Estimates, from a fitted model

ML-estimated formation enthalpy [eV per atom]:
Sr3LaV6B3O24, -2.8
Te4W3, -0.15
Ga21Te3S2, -0.23
Ce2BaSb3, -1.3
Na3AuCl6, -1.4
B21Pt8, -0.05
Al4Ge3, -0.08
Al3Si, -0.02